Estimates, from a fitted model

Columns: ML-estimated incompressibility [GPa]; ML-estimated Debye temperature θ_D [K]; ML-estimated total thermal conductivity [W/(m K)]; ML-estimated hardness [GPa]
Ba5Ge3P4O21 = 80 408 2.26 5.9
Co0.32La2.68O4 = 120 371 1.99 6.6
AlDy3O6 [#36] = 160 445 3.54 10
KBiSi2O6 = 46 348 1.61 5.3
CeNbSb3 = 80 219 4.72 3.6
VCeSe4 = 49 202 1.17 2.4
K2B6TeS9 = 21 252 2.42 3.0
Ca4Al6Ge6PtO27 = 110 471 2.30 7.4